Every entry in this file is a machine-learned estimate of what the listed functional would return, not a calculated or measured result. Some random noise has been added.

The predicted neutral-pair binding energy (positive when the pair is more stable than its separate neutral parts) for the 1NN complex of one W atom in place of a host Hf atom with interstitial Mo in monoclinic HfO2, using ML-predicted HSE06, is 4.2 eV.
The complex binding energy (sum of the two neutral formation energies minus that of the neutral pair) that ML-predicted HSE06 assigns to the Sb-on-Ti substitution and an interstitial Mo atom in adjacent positions in the rutile TiO2 lattice is about 0.17 eV.
ML-predicted HSE06 puts the association energy (energy released on pairing, with all species neutral) for Hf at an interstitial site in the first coordination shell of a single Sb atom replacing F in CaF2 (Fm-3m) at 5.3 eV.
The binding energy (cost of moving the two defects far apart, all species neutral) that ML-predicted HSE06 assigns to one F atom in place of a host O atom paired with B occupying one Hf site at nearest-neighbour distance in polar orthorhombic HfO2 is 4.9 eV.
Estimated pair binding energy (energy of the isolated neutral defects minus that of the neutral pair) for Al2O3 (R-3c) in which the V_O defect has captured a single Sc interstitial (ML-predicted HSE06): about 3.3 eV.
Checked the ML-predicted HSE06 neutral-pair binding energy (positive when the pair is more stable than its separate neutral parts) for the nearest-neighbour pair of a vacant O site and the Mo interstitial in Y2O3 and got 1.7 eV.
Using ML-predicted HSE06, we find that the binding energy (neutral pair relative to its separate neutral parts, positive if bound) for Cl occupying one S site with an adsorbed Hf atom as its nearest neighbour in monolayer MoS2 is 3.0 eV.
Our ML-predicted HSE06 estimate of the binding energy for a single O interstitial and Sb occupying one O site side by side in HfZrO4 (remark: all defects neutral) is about 2.6 eV.
For the neutral binding energy (referenced to the two isolated neutral defects, positive if pairing is favoured) of the nearest-neighbour pair of Cu at an interstitial site and the Bi_O substitutional defect in bixbyite Y2O3, ML-predicted HSE06 yields 3.4 eV.
With exchange and correlation described by ML-predicted HSE06, the binding energy for the La monovacancy and the Mn-on-La substitution side by side in La2O3 (P-3m1) (remark: all defects neutral) is 1.1 eV.
According to ML-predicted HSE06, the pair binding energy for the nearest-neighbour configuration of Mo at a site normally held by Ga and the Fe interstitial in β-Ga2O3 (remark: all defects neutral) equals about 0.61 eV.
For the neutral-pair binding energy (positive when the pair is more stable than its separate neutral parts) for Ga substituting for C directly beside a single Ti interstitial in C, the ML-predicted HSE06 value is about 5.4 eV.
The short answer is that the ML-predicted HSE06 pair binding energy for a defect pair in GeO2 (P3121) with interstitial Pd next to Te on the O sublattice (remark: all defects neutral) is 0.4 eV.
According to ML-predicted HSE06, the pair binding strength (energy by which the neutral pair lies below its separate neutral constituents) for the H-on-O substitution with the Ag-on-Si substitution as its nearest neighbour in ZrSiO4 (I41/amd) equals 2.5 eV.
For P occupying one As site adjacent to Fe occupying one Ga site in GaAs, the pairing energy (isolated neutral defects minus neutral pair, positive if bound) at the ML-predicted HSE06 level of theory is about 0.4 eV.
Our ML-predicted HSE06 estimate of the binding energy (neutral pair relative to its separate neutral parts, positive if bound) for a defect pair in hexagonal La2O3 with a single As atom replacing O next to an extra vanadium atom between lattice sites is about 3.92 eV.
Note that the ML-predicted HSE06 pair dissociation energy (energy needed to split the neutral pair into isolated neutral defects) for La2O3 containing substitutional H on the O site and a vacancy left by a missing La atom as nearest neighbours is about 1.3 eV.
